Values estimated by a neural network for materials that may not exist (not simulated directly):

Task: estimate the ML-r2SCAN+rVV10 result for Tl₅CsBr₆ [C2/m].
Answer: predicted band gap E_g 2.90 eV

Q: What does ML-DFT (r2SCAN) give for Au₂Ca₆Si₉ [Fmmm]?
A: The bulk elastic modulus is 68 GPa.

Q: What does ML-DFT (r2SCAN) give for AlPt₂ [C2/m]?
A: The predicted band gap E_g is 0.00 eV.

Q: What does ML-DFT-PBEsol give for the (010) surface of Tl₂Sb₂O₉P₂ [P2₁/c]?
A: The ionization potential is 5.87 eV.

Task: estimate the ML-DFT (r2SCAN) result for the (110) surface of Cd₃Ba₂H₁₀ [C2/m].
Answer: ionization potential 5.46 eV

Task: estimate the ML model of a learned potential result for amorphous As19Sb17Se64.
Answer: ρ 4.69 g/cm^3

Q: What does ML-DFT (r2SCAN) give for SrLaPt2 [R-3m]?
A: The predicted band gap E_g is 0.00 eV.

Task: estimate the ML-r2SCAN+rVV10 result for the (100) surface of LaYS₃ [Pnma].
Answer: ionization potential 6.10 eV

Task: estimate the ML-DFT (r2SCAN) result for Au₂PtMg₆ [C2/m].
Answer: bulk elastic modulus 72 GPa

Task: estimate the ML-DFT (r2SCAN) result for amorphous La38Al29Zr19W14 oxide (remark: a learned potential made the glass).
Answer: static k value 18.3

Q: What does ML-r2SCAN and r2SCAN+rVV10 give for BaNaP [P6̄2m]?
A: The electronic contribution to the dielectric constant is 7.36.

Q: What does ML-RPBE give for the (112̄0) surface of Y₄HgSb₄S [R3m]?
A: The RPBE adsorption energy of OH is -1.23 eV.

Task: estimate the ML-hybrid DFT (HSE06) result for N at the O position (N_O) in RuOI₂ [C2/m] (remark: further charges may be stable).
Answer: (0/−) level relative to the valence band maximum 0.45 eV

Task: estimate the ML-DFT (r2SCAN) result for CsClO4 [Pnma].
Answer: bulk elastic modulus 15.5 GPa

Q: What does ML-r2SCAN+rVV10 give for bilayer Sb₂TeS₂ (remark: this method failed a lab check)?
A: The separation work is 0.298 J m-2.

Task: estimate the ML model of the study of adsorption in HSE06 (starting from r2SCAN's structures) result for the (011̄4) surface of Al₃NiGe₃ [P3m1].
Answer: adsorption energy E_ads of S at the HSE06 level -1.25 eV

Q: What does ML-r2SCAN+rVV10 with HSE06 band edges give for a Fm3̄m KBr(100)/C2/c Y₂SiO₅(101̄) stack?
A: The valence band offset E_v(film) − E_v(substrate) is 0.44 eV.

Task: estimate the ML-DFT (r2SCAN) result for the (111) surface of Ga₂V₄N [Fd3̄m].
Answer: r2SCAN-calculated hydrogen adsorption energy ΔE_H -1.22 eV

Task: estimate the ML-DFT (r2SCAN) result for the (021) surface of CdCu₃ [Cmmm].
Answer: electron work function 4.30 eV

Task: estimate the ML-DFT (r2SCAN) result for Rh₂GaGe [Fm3̄m].
Answer: ω_p 5.51 eV

Q: What does ML-r2SCAN+rVV10 with HSE06 band edges give for the monolayer phosphorene/In(001) interface (remark: this method failed a lab check)?
A: The E_c − E_F at the interface is 0.35 eV.

Task: estimate the ML-DFT (r2SCAN) result for Nb₃Zr on HfSiO₄ (remark: a learned potential made the glass; this method failed a lab check).
Answer: effective work function 3.99 eV

Q: What does ML-r2SCAN with hybrid band edges give for 4H-SiC covered by Be₀.₈Si₀.₂O₁.₂ (remark: a learned potential made the glass; this method failed a lab check)?
A: The electron injection barrier is 2.21 eV.

Q: What does ML-r2SCAN+rVV10 with HSE06 band edges give for the monolayer phosphorene/CoSi₂(111) interface (remark: this method failed a lab check)?
A: The E_c − E_F at the interface is 0.56 eV.